Surrogate-model predictions

Ti2InN(0001) on an YPd3(111) substrate; ML-r2SCAN+rVV10; interface separation energy 3.8 J/m²
BeTe(110) on a MgAl2O4(100) substrate; ML-r2SCAN+rVV10; interface separation energy 2 J/m²
Fe(110) on a Sb2Te3(0001) substrate; ML-r2SCAN+rVV10 (remark: this method failed a lab check: work of separation); interface separation energy 1.5 J/m²
HfSi(210) on an YbIn(100) substrate; ML-r2SCAN+rVV10; interface separation energy 2.1 J/m²
P4/mmm TaRu(101) on Fm-3m BaF2(110); ML-r2SCAN+rVV10 (remark: this method failed a lab check: work of separation); interface separation energy 1.5 J/m²
CdF2(110) on a ZnPdF6(0001) substrate; ML-r2SCAN+rVV10; interface separation energy 0.4 J/m²
Pbam Y4C5(010) on Im-3m Ta(110); ML-r2SCAN+rVV10; interface separation energy 3.8 J/m²
wurtzite-structured BeO(11−20)–Zr(0001) interface; ML-r2SCAN+rVV10 (remark: this method failed a lab check: a work of adhesion's change between two substrates); work of interfacial separation per unit area 1.3 J/m²
P63/mmc SrCuAs(11-20) on R3m Sb2TeSe2(0001); ML-r2SCAN+rVV10; interface separation energy 0.6 J/m²
PtSe2(0001) on a PtIn2(111) substrate; ML-r2SCAN+rVV10; interface separation energy 0.7 J/m²
Be(0001) on a SeO2(100) substrate; ML-r2SCAN+rVV10 (remark: this method failed a lab check: work of separation); interface separation energy 1.4 J/m²
F-43m LiAlGe(110) on Fm-3m SrS(100); ML-r2SCAN+rVV10; interface separation energy 0.4 J/m²
orthorhombic perovskite-structured LaInO3(010)–Pb(001) interface; ML-r2SCAN+rVV10 (remark: this method failed a lab check: a work of adhesion's change between two substrates); work of interfacial separation per unit area 1.8 J/m²
Fe3Al2Si4(010) on a MgAg(100) substrate; ML-r2SCAN+rVV10; interface separation energy 2.4 J/m²
ThNi2(10-10) on a TiB(210) substrate; ML-r2SCAN+rVV10; interface separation energy 4.7 J/m²
ZrSi2(021) on a CoO(100) substrate; ML-r2SCAN+rVV10 (remark: this method failed a lab check: work of separation); interface separation energy 1.3 J/m²